Task: estimate the ML-DFT-r2SCAN result for melt-quenched amorphous Si0.48Sc0.43Y0.09OxNy (N/(N+O) = 0.15) (remark: a learned potential made the glass).
Answer: estimated gap with tail states 3.54 eV

Q: What does ML-r2SCAN+D3 give for melt-quenched amorphous As10Ge13Sb16Si61 (remark: a learned potential made the glass)?
A: The estimated gap without tail states is 1.50 eV.

Task: estimate the ML-DFT-HSE06 result for melt-quenched amorphous SiO2-Sc2O3-La2O3 (15.5 mol% Sc2O3 and 13.5 mol% La2O3, balance SiO2) (remark: a learned potential made the glass).
Answer: estimated gap with tail states 5.73 eV

Task: estimate the ML-DFT-HSE06 result for amorphous Si89Al7Sc4 oxide (remark: a learned potential made the glass).
Answer: estimated gap with tail states 6.17 eV

Q: What does ML-r2SCAN+D3 give for amorphous Ge34As14Se52 (remark: a learned potential made the glass)?
A: The estimated gap without tail states is 1.51 eV.

Q: What does ML-r2SCAN+D3 give for amorphous As52Sb6S42 (remark: a learned potential made the glass)?
A: The estimated gap without tail states is 1.70 eV.

Task: estimate the ML-DFT-HSE06 result for melt-quenched amorphous Si0.2As0.1S0.7 (remark: a learned potential made the glass).
Answer: estimated gap without tail states 3.40 eV

Q: What does ML-DFT-r2SCAN give for melt-quenched amorphous Si0.86Ti0.14OxNy (N/(N+O) = 0.16) (remark: a learned potential made the glass)?
A: The estimated gap with tail states is 2.31 eV.

Q: What does ML-DFT-HSE06 give for melt-quenched amorphous SrO-SiO2-Ta2O5 (33.7 mol% SiO2 and 2 mol% Ta2O5, balance SrO) (remark: a learned potential made the glass)?
A: The estimated gap with tail states is 4.94 eV.

Q: What does ML-r2SCAN+D3 give for melt-quenched amorphous As42Ge26Se32 (remark: a learned potential made the glass)?
A: The estimated gap without tail states is 1.37 eV.

Q: What does ML-r2SCAN+D3 give for melt-quenched amorphous As31Ge9Sb18Se16Te26 (remark: a learned potential made the glass)?
A: The estimated gap without tail states is 1.16 eV.

Q: What does ML-DFT-HSE06 give for amorphous Sb11Si5Te52S32 (remark: a learned potential made the glass)?
A: The estimated gap without tail states is 1.45 eV.

Task: estimate the ML-DFT-HSE06 result for amorphous Sb70Sr24La6 oxide (remark: a learned potential made the glass).
Answer: estimated gap with tail states 3.84 eV

Task: estimate the ML-DFT-r2SCAN result for amorphous Si78Mg18Ta4 oxide (remark: a learned potential made the glass).
Answer: estimated gap with tail states 4.26 eV

Q: What does ML-DFT-r2SCAN give for amorphous Si52Y41Ti7 oxynitride with 15% N (remark: a learned potential made the glass)?
A: The estimated gap with tail states is 2.86 eV.

Q: What does ML-r2SCAN+D3 give for melt-quenched amorphous Ge24Se11Si10Te55 (remark: a learned potential made the glass)?
A: The estimated gap without tail states is 1.07 eV.

Task: estimate the ML-DFT-r2SCAN result for melt-quenched amorphous SiO2-Y2O3-TiO2 (21.2 mol% Y2O3 and 6.1 mol% TiO2, balance SiO2) (remark: a learned potential made the glass).
Answer: estimated gap with tail states 3.66 eV

Task: estimate the ML-DFT-HSE06 result for melt-quenched amorphous Ga7Ge33Se45Si15 (remark: a learned potential made the glass).
Answer: estimated gap without tail states 1.87 eV

Task: estimate the ML-DFT-HSE06 result for melt-quenched amorphous Ga15S14Sb19Se52 (remark: a learned potential made the glass).
Answer: estimated gap without tail states 2.05 eV

Task: estimate the ML-DFT-HSE06 result for amorphous Al49Mn28Ta16Si7 oxide (remark: a learned potential made the glass).
Answer: estimated gap with tail states 4.16 eV

Task: estimate the ML-DFT-HSE06 result for amorphous Ga77Ni23 oxide (remark: a learned potential made the glass).
Answer: estimated gap with tail states 3.98 eV

Q: What does ML-DFT-HSE06 give for melt-quenched amorphous Si0.51Sr0.49OxNy (N/(N+O) = 0.4) (remark: a learned potential made the glass)?
A: The estimated gap with tail states is 3.54 eV.

Task: estimate the ML-DFT-HSE06 result for melt-quenched amorphous As6Se17Si15Te62 (remark: a learned potential made the glass).
Answer: estimated gap without tail states 1.55 eV

Q: What does ML-r2SCAN+D3 give for melt-quenched amorphous As32Ge20S48 (remark: a learned potential made the glass)?
A: The estimated gap without tail states is 1.85 eV.

Task: estimate the ML-DFT-r2SCAN result for amorphous Ga91Y9 oxynitride with 17% N (remark: a learned potential made the glass).
Answer: estimated gap with tail states 2.70 eV

Task: estimate the ML-DFT-HSE06 result for melt-quenched amorphous Al24As21Sb14Se41 (remark: a learned potential made the glass).
Answer: estimated gap without tail states 2.11 eV

Task: estimate the ML-r2SCAN+D3 result for melt-quenched amorphous As45Ga6Se38Te11 (remark: a learned potential made the glass).
Answer: estimated gap without tail states 1.42 eV

Q: What does ML-r2SCAN+D3 give for melt-quenched amorphous S77Se23 (remark: a learned potential made the glass)?
A: The estimated gap without tail states is 2.30 eV.

Task: estimate the ML-r2SCAN+D3 result for melt-quenched amorphous As32Ge34S29Se5 (remark: a learned potential made the glass).
Answer: estimated gap without tail states 1.45 eV

Q: What does ML-r2SCAN+D3 give for melt-quenched amorphous As31Sb13Se8Si8Te40 (remark: a learned potential made the glass)?
A: The estimated gap without tail states is 1.17 eV.

Task: estimate the ML-DFT-r2SCAN result for amorphous Sb83Mg17 oxynitride with 9% N (remark: a learned potential made the glass).
Answer: estimated gap with tail states 2.29 eV

Q: What does ML-DFT-HSE06 give for amorphous S43Ta35Al22 oxide (remark: a learned potential made the glass)?
A: The estimated gap with tail states is 4.80 eV.